These calculated values have been blurred a little, so none is exact.

Approximate PBE0 | F on O's site next to La on Hf's site in HfSiO4 (I41/amd) | binding energy E$_b$ for (F$_{\mathrm{O}}$–La$_{\mathrm{Hf}}$) (q = 0) formed from F$_{\mathrm{O}}$ (q = +1) + La$_{\mathrm{Hf}}$ (q = -1) (energy released on pairing) | about 0.37 eV
Using approximate r²SCAN, we find that the binding energy E$_b$ for (F$_{\mathrm{O}}$–H$_{\mathrm{i}}$) (q = 0) formed from F$_{\mathrm{O}}$ (q = +1) + H$_{\mathrm{i}}$ (q = -1) (energy released on pairing) for F on O's site next to interstitial H in HfZrO4 (Pc, an ordered alloy) is 0.16 eV.
For the binding energy E$_b$ for E$_F$ = E$_v$ + E$_g$/2 (energy released on pairing) for the Mo–Zr complex (Mo$_{\mathrm{In}}$–Zr$_{\mathrm{In}}$) in c-In$_2$O$_3$, the approximate HSE06 value is about -1.20 eV.
The short answer is that the approximate HSE06 binding energy E$_b$ for p-type limit, E$_F$ = E$_v$ (energy released on pairing) for the N–N complex (N$_{\mathrm{Te}}$–N$_{\mathrm{Te}}$) in Te1 Zn1 (F$\bar{4}$3m) (remark: the host may rearrange around N_Te–N_Te(+2)) is 2.2 eV.
Within approximate HSE06, the binding energy E$_b$ for (C$_{\mathrm{Si}}$–Vac$_{\mathrm{Si}}$) (q = -2) formed from C$_{\mathrm{Si}}$ (q = 0) + Vac$_{\mathrm{Si}}$ (q = -2) (energy released on pairing) for the C–vacancy complex (C$_{\mathrm{Si}}$–Vac$_{\mathrm{Si}}$) in zincblende Si$_{0.5}$Ge$_{0.5}$ (F$\bar{4}$3m, an ordered alloy) (remark: C_Si–v_Si(-2) can rearrange into a lower defect; C_Si–v_Si can rearrange into a lower defect; C_Si(0) can rearrange into a lower defect) comes to about 0.4 eV.
For the B–F complex (B$_{\mathrm{Mg}}$–F$_{\mathrm{O}}$) in rocksalt MgO (remark: B_Mg–F_O can rearrange into a lower defect), approximate PBE0 gives the binding energy E$_b$ for (B$_{\mathrm{Mg}}$–F$_{\mathrm{O}}$) (q = +2) formed from B$_{\mathrm{Mg}}$ (q = +1) + F$_{\mathrm{O}}$ (q = +1) (energy released on pairing) as 0.18 eV.
Approximate HSE06 | the O–Re complex (O$_{\mathrm{S}}$–Re$_{\mathrm{W}}$) in 2H-WS$_2$ (remark: the donor level of Re_W is probably too deep) | binding energy E$_b$ for (O$_{\mathrm{S}}$–Re$_{\mathrm{W}}$) (q = +1) formed from O$_{\mathrm{S}}$ (q = 0) + Re$_{\mathrm{W}}$ (q = +1) (energy released on pairing) | about -0.4 eV
For the binding energy E$_b$ for (S$_{\mathrm{N}}$–Zn$_{\mathrm{Ga}}$) (q = 0) formed from S$_{\mathrm{N}}$ (q = +1) + Zn$_{\mathrm{Ga}}$ (q = -1) (energy released on pairing) of the S–Zn complex (S$_{\mathrm{N}}$–Zn$_{\mathrm{Ga}}$) in wurtzite GaN (P6$_3$mc), approximate r²SCAN yields about 0.92 eV.
Using approximate r²SCAN, we find that the binding energy E$_b$ for (Vac$_{\mathrm{Zn}}$–Vac$_{\mathrm{Zn}}$) (q = 0) formed from Vac$_{\mathrm{Zn}}$ (q = -1) + Vac$_{\mathrm{Zn}}$ (q = +1) (energy released on pairing) for the vacancy–vacancy complex (Vac$_{\mathrm{Zn}}$–Vac$_{\mathrm{Zn}}$) in Ga1 In1 O4 Zn1 (P2/m, an ordered alloy) (remark: v_Zn–v_Zn(0) can rearrange into a lower defect; v_Zn–v_Zn can rearrange into a lower defect; the host may rearrange around v_Zn(+1); a lower state of v_Zn(+1) may be missing) is about 1.66 eV.
For Y on Al's site next to Zr on Al's site in wurtzite AlN (P63mc), the binding energy E$_b$ for (Y$_{\mathrm{Al}}$–Zr$_{\mathrm{Al}}$) (q = 0) formed from Y$_{\mathrm{Al}}$ (q = 0) + Zr$_{\mathrm{Al}}$ (q = 0) (energy released on pairing) expected from approximate r²SCAN is about -0.03 eV.
In the approximate HSE06 description of the Nb–F complex (Nb$_{\mathrm{Hf}}$–F$_{\mathrm{i}}$) in monoclinic HfO$_2$ (P2$_1$/c) (remark: Nb_Hf–F_i can rearrange into a lower defect; F_i can rearrange into a lower defect), the binding energy E$_b$ for (Nb$_{\mathrm{Hf}}$–F$_{\mathrm{i}}$) (q = -1) formed from Nb$_{\mathrm{Hf}}$ (q = 0) + F$_{\mathrm{i}}$ (q = -1) (energy released on pairing) is about -0.12 eV.
